Surrogate-model predictions

[surrogate r2SCAN+rVV10] Ga(010) on a HfN(001) (rock salt type) substrate (remark: this method has passed no lab check, and failed one on pairs that react): work of separation (WoS) = 2.1 J/m2
[surrogate r2SCAN+rVV10] C2/c SrGa4O7(100) on R-3m Ba3P2O8(0001): work of interfacial separation = 1.4 J/m2
[surrogate r2SCAN+rVV10] Fm-3m LiI(100) on P42/mnm MgSb2O6(100): work of interfacial separation = 0.5 J/m2
[surrogate r2SCAN+rVV10] ZrB12(111) (Fm-3m) deposited on Ti2AlC(0001) (P6_3/mmc): work of interfacial separation = 8.3 J/m2
[surrogate r2SCAN+rVV10] Cmmm BiTi8O7(010) on Pm-3m LaB6(111): work of interfacial separation = 1.1 J/m2
[surrogate r2SCAN+rVV10] Nb2Se(100) (C2/m) deposited on TiTe2(0001) (P-3m1): work of interfacial separation = 0.8 J/m2
[surrogate r2SCAN+rVV10] Ca2PI(0001) (R-3m) deposited on HfO2(001) (P4_2/nmc): work of interfacial separation = 0.2 J/m2
[surrogate r2SCAN+rVV10] I4/mcm W2B(001) on Fm-3m Ir(100): work of interfacial separation = 7.6 J/m2
[surrogate r2SCAN+rVV10] CsBr(110) (Pm-3m) deposited on CaCN2(01-12) (R-3m): work of interfacial separation = 0.3 J/m2
[surrogate r2SCAN+rVV10] TmIn3(110) (Pm-3m) deposited on CuSe2(101) (Pnnm): work of interfacial separation = 1.8 J/m2
[surrogate r2SCAN+rVV10] Bi2Ti4O11(201) (C2/c) deposited on MgAl2Se4(0001) (R-3m): work of interfacial separation = 0.3 J/m2
[surrogate r2SCAN+rVV10] Hf3Ge2(111) (P4/mbm) deposited on NdOCl(001) (P4/nmm) (remark: this method failed a lab check: work of separation): work of interfacial separation = 0.7 J/m2
[surrogate r2SCAN+rVV10] HgIn(10-14) (R-3m) deposited on BaZrN2(001) (P4/nmm) (remark: this method failed a lab check: work of separation): work of interfacial separation = 0.9 J/m2
[surrogate r2SCAN+rVV10] P21/c As2Se3(010) on P-4m2 AlInAs2(100) [zincblende (110)]: work of interfacial separation = 0.5 J/m2
[surrogate r2SCAN+rVV10] Fm-3m AgCl(100) on Fm-3m LuN(100): work of interfacial separation = 0.9 J/m2
[surrogate r2SCAN+rVV10] I4/mmm Ba4As2O(001) on I4/mmm Ca2ZnN2(001): work of interfacial separation = 0.7 J/m2